# A fitted model's guesses for real and hypothetical materials

Calculations on V migration by the vacancy mechanism in Y6V6Pt2S in Cmmm (path: the easiest) with ML-r2SCAN on a learned potential's paths yield a migration barrier of 1.23 eV. Calculations on migration of the O vacancy in O12Ti3Y4 in P-1 (ion charge: -2, path: the easiest) with ML-r2SCAN on a learned potential's paths yield a migration barrier of 0.76 eV. With ML-r2SCAN on a learned potential's paths, we obtain for migration of the Ge vacancy in GeLaNi4 in Cmmm (path: the easiest) a migration barrier of 1.60 eV. Calculations on S migration by the interstitial mechanism in GaAlSeS in P63mc (path: the easiest) with ML-HSE06 on a learned potential's paths yield a migration barrier of 0.79 eV. With ML-r2SCAN on a learned potential's paths, we obtain for migration of the Ca vacancy in Ca15Ga7In14Rh in P63mc (path: the easiest) a migration barrier of 0.99 eV. With ML-r2SCAN on a learned potential's paths, we obtain for In migration by the vacancy mechanism in ScIn3S6 in R3 (charge: 1, path: the easiest) a migration barrier of 1.17 eV. Calculations on Rb migration by the interstitial mechanism in Rb4BeNb2Te8 in P-1 (charge: 1, path: the easiest) with ML-r2SCAN on a learned potential's paths yield a migration barrier of 0.21 eV. With ML-HSE06 on a learned potential's paths, we obtain for Pd_i diffusion in Pd (path: the easiest) a migration barrier of 0.32 eV. Calculations on migration of the Y vacancy in O4PY in I41/amd (ion charge: 3, path: the easiest) with ML-HSE06 on a learned potential's paths yield a migration barrier of 2.87 eV. With ML-r2SCAN on a learned potential's paths, we obtain for Pd_i diffusion in Pd2PtSi2 in I4/mmm (path: the easiest) a migration barrier of 0.60 eV. Calculations on Cu_i diffusion in Cu3Mg in P63/mmc (path: the easiest) with ML-r2SCAN on a learned potential's paths yield a migration barrier of 0.07 eV. With ML-r2SCAN+rVV10 on a learned potential's paths, we obtain for La_i diffusion in La2OS2 in Immm (ion charge: 3, path: the easiest) a migration barrier of 1.40 eV. Calculations on migration of the Pd vacancy in AgAs2Pd7 in I4/mmm (path: the easiest) with ML-r2SCAN on a learned potential's paths yield a migration barrier of 0.75 eV. With ML-r2SCAN on a learned potential's paths, we obtain for B_i diffusion in B9La in P-3m1 (path: the easiest) a migration barrier of 0.60 eV. Calculations on Ra_i diffusion in NiO3Ra in P63/mmc (ion charge: 2, path: the easiest) with ML-r2SCAN+U on a learned potential's paths yield a migration barrier of 1.19 eV. Calculations on Cl_i diffusion in ClO4Y3 in Cmcm (ion charge: 2, path: the easiest) with ML-r2SCAN on a learned potential's paths yield a migration barrier of 0.58 eV. Calculations on Ce migration by the vacancy mechanism in CeSbO3 in P21/c (charge: 2, path: the easiest) with ML-HSE06 on a learned potential's paths yield a migration barrier of 2.07 eV. With ML-r2SCAN on a learned potential's paths, we obtain for La_i diffusion in AlLaPtZn2 in Imm2 (path: the easiest) a migration barrier of 0.71 eV. With ML-r2SCAN on a learned potential's paths, we obtain for Ge_i diffusion in GeTi in Pnma (path: the easiest) a migration barrier of 0.42 eV. Calculations on migration of the O vacancy in O6RhTeZn in P-31c (path: the easiest) with ML-r2SCAN+U on a learned potential's paths yield a migration barrier of 1.16 eV. Calculations on Cu_i diffusion in CuGe2Nb in P4/nmm (path: the easiest) with ML-r2SCAN on a learned potential's paths yield a migration barrier of 0.43 eV. With ML-HSE06 on a learned potential's paths, we obtain for Si_i diffusion in SSiTe in P21/c (ion charge: 1, path: the easiest) a migration barrier of 0.70 eV. Calculations on Al migration by the interstitial mechanism in AlIrGa2 in P21/c (path: the easiest) with ML-HSE06 on a learned potential's paths yield a migration barrier of 0.64 eV. With ML-r2SCAN on a learned potential's paths, we obtain for Ti migration by the vacancy mechanism in Ti2Fe3Si in P63/mmc (path: the easiest) a migration barrier of 1.60 eV. With ML-r2SCAN on a learned potential's paths, we obtain for W_i diffusion in AgW2 in Fd-3m (path: the easiest) a migration barrier of 0.67 eV. Calculations on N_i diffusion in B3Li2NO4 in Pm (ion charge: 2, path: the easiest) with ML-r2SCAN+rVV10 on a learned potential's paths yield a migration barrier of 0.90 eV. Calculations on Cd migration by the vacancy mechanism in Cd2GeO4 in Pnma (charge: 2, path: the easiest) with ML-r2SCAN on a learned potential's paths yield a migration barrier of 0.70 eV. With ML-HSE06 on a learned potential's paths, we obtain for Si migration by the interstitial mechanism in Ca4MgMn3Si4S16 in P1 (charge: 2, path: the easiest) a migration barrier of 0.80 eV. With ML-r2SCAN on a learned potential's paths, we obtain for N_i diffusion in BeCN6Ni2S2 in P21/m (path: the easiest) a migration barrier of 0.98 eV. Calculations on N_i diffusion in MgN2Sc2Si in P-4m2 (path: the easiest) with ML-r2SCAN on a learned potential's paths yield a migration barrier of 1.12 eV. With ML-r2SCAN on a learned potential's paths, we obtain for migration of the vanadium vacancy in Si5V6 in Ibam (path: the easiest) a migration barrier of 2.46 eV. Calculations on N migration by the vacancy mechanism in Zr2GaN in P4/mbm (path: the easiest) with ML-r2SCAN on a learned potential's paths yield a migration barrier of 2.80 eV.